Estimates, from a fitted model

Columns: ML-estimated melting point [K]; ML-estimated bulk modulus K [GPa]; ML-estimated shear modulus G [GPa]; ML-estimated volume per atom [Å³/atom]; ML-estimated thermal conductivity [W m⁻¹ K⁻¹]
YbAlHgTe4 = 1100, 30.3, 13.7, 32.2, 0.75
Cs3KP4O8 = 860, 23.1, 11.9, 20.1, 1.2
LaN6 = 870, 47.8, 19.8, 14.62, 3.1
rhodium(III) bromide = 730, 23.5, 13.4, 25.5, 2.0
InCo2Sb = 1300, 126, 61, 16.25, 14
potassium pentaselenide = 620, 16.7, 9.5, 29.8, 0.9
cubic Pr3Sc (Pm-3m, no. 221) = 1200, 33.7, 16.7, 31.9, 9
TaGa = 1800, 187, 82, 16.27, 18
hexagonal YBa2 (P63/mmc, no. 194) = 990, 14.4, 7.6, 49.9, 4.2
orthorhombic Ba3Sc2P4Se16 (Pbcn, no. 60) = 1100, 26.9, 13.5, 27.9, 0.8
YRu = 1900, 118, 45.6, 19.60, 69
InAlO3 = 2200, 210, 100, 10.66, 14
SbSi2 (I4/mmm) = 970, 60, 38.9, 22.1, 27
Rb1.1Cs0.9TeBr6 (Fm-3m) = 940, 13.6, 6.7, 35.8, 0.41
NaGe2Rh2 = 1400, 87, 43.4, 17.11, 26
Ni2Ag3 = 1200, 128, 41.6, 14.60, 90